Machine-learning estimates, not calculations

| Compound | Space group | System | Method | Binding energy E_b for B_Si′ + Mg_Si′ -> (B_Si-Mg_Si)′′ (positive = bound) [eV] |
|---|---|---|---|---|
| 4H-SiC | P63mc | B on Si's site next to Mg on Si's site | surrogate HSE | -0.02 |